# Neural-network predictions for possibly hypothetical materials

| Formula | Symmetry | System | Functional | Estimated E_gap at the surface [eV] |
|---|---|---|---|---|
| Cd2P2Se6 | R-3 | (10-14) surface | ML-r²SCAN+rVV10 | 1.6 |
| monoclinic Ca2SiSe4 | P21/m | (10-1) surface plane | ML-r²SCAN+rVV10 | 2.4 |
| rhombohedral Al12O17 | R3m | (10-11) surface plane | ML-r²SCAN | 1.8 |
| orthorhombic BaNbO4 | Cmm2 | (111) surface plane | ML-r²SCAN | 2.0 |
| orthorhombic ZnFeGaO4 | Cmcm | (010) surface plane | ML-r²SCAN | 1.7 |
| tetragonal KSn2Br5 | I4/mcm | (001) surface plane | ML-r²SCAN+rVV10 | 2.6 |
| rhombohedral ordered Sn0.125Ge0.875S | R3m | (01-120) surface plane | ML-r²SCAN+rVV10 | 1.1 |
| rhombohedral Ge3As2Te6 | R-3m | (0001) surface plane | ML-r²SCAN+rVV10 | 0.2 |
| orthorhombic Rb2LiAuF6 | Immm | (110) surface plane | ML-r²SCAN+U | 2.3 |
| monoclinic BiInSe3 | P21/m | (10-1) surface plane | ML-r²SCAN+rVV10 | 1.0 |
| monoclinic Ba2P2Se6 (barium hexaselenohypodiphosphate) | P21/c | (10-1) surface plane | ML-r²SCAN+rVV10 | 2.6 |
| Cd2P5 | F-43m | (110) surface | ML-r²SCAN | 0.6 |
| YCuS2 | P212121 | (010) surface | ML-r²SCAN | 1.3 |
| trigonal TlCdMoF6 | P-31c | (10-12) surface plane | ML-r²SCAN+U | 2.8 |
| rhombohedral K4Ru(SO2)6 | R-3 | (0001) surface plane | ML-r²SCAN | 2.4 |
| monoclinic CaTiSiO5 (calcium titanium silicate) | C2/c | (110) surface plane | ML-r²SCAN | 2.6 |